# Values estimated by a neural network for materials that may not exist (not first-principles results)

## Ba3AlO4F in Pnma
ML-hybrid DFT (HSE06) results
estimated E_g: 5.82 eV

## cadmium(0001)–magnesium aluminate (001) interface
ML-r2SCAN+rVV10 with HSE06 band edges results
n-type barrier height: 3.00 eV

## zinc oxide (000-1) with a scandium diboride overlayer
ML-r2SCAN with HSE06 band edges results
remark: this method failed a lab check
n-type barrier height: -0.11 eV

## monoclinic BaCa4P8 in #12
ML-DFT (r2SCAN) results
formation energy from the elements: -1.07 eV per atom

## junction between Sn0.03125Ge0.96875 and germanium on a (001) GaSb substrate
ML-HSE06 + spin-orbit coupling results
remark: this method failed a lab check
hole barrier from Ge0.96875Sn0.03125 into Ge: 0.01 eV

## a-Al0.78Ba0.13B0.09O0.794N0.427
ML-r2SCAN with HSE06's shift results
remark: a learned potential made the glass; this method failed a lab check
estimated Tauc gap: 4.45 eV

## triclinic Tl3Bi3P10Se5O18 in #2, at a temperature of 300 K
ML-DFT (r2SCAN) results
lattice thermal conductivity κ_l in the absence of isotopic disorder: 0.53 W/m-K

## monoclinic Mg2Rh2W2O11 in #4
ML-DFT (r2SCAN) results
shear modulus: 84 GPa

## orthorhombic CaSO4 (anhydrous calcium sulfate) in #63, Zr replacing Ca (Zr_Ca)
ML-DD-RSH-CAM results
remark: further charges may be stable
(1+/0) thermodynamic transition level above the valence band edge: 7.00 eV

## Fm-3m KI(100) on P4mm PbTiO3(100)
ML-r2SCAN+rVV10 results
remark: this method failed a lab check
work of interfacial separation: 0.49 J/m²

## a-Sn14Ge46Se40
ML-r2SCAN with HSE06's shift results
remark: a learned potential made the glass; this method failed a lab check
estimated Tauc gap: 0.55 eV

## orthorhombic Sr11Bi6Ir2O9 in #55
ML-DFT (r2SCAN) results
Drude plasma frequency: 1.76 eV

## amorphous Ta61Fe39 oxide
ML-r2SCAN+rVV10 results
remark: a learned potential made the glass
formation energy relative to the pure elements: -2.77 eV per atom

## orthorhombic CaIrGe in #62
ML-DFT (r2SCAN) results
estimated E_g: 0.00 eV

## amorphous 46.4HfO2·18.5Ta2O5·13.9Bi2O3·21.2TeO2
ML-DFT (r2SCAN) results
remark: a learned potential made the glass
total dielectric constant (electronic + ionic): 20.0

## amorphous SiO2/HfO2 with an oxide layer of 50% La and 50% Sr
ML-DFT (r2SCAN) results
remark: a learned potential made the glass; this method failed a lab check; the HfO2 is largely crystalline
threshold voltage shift: -0.957 V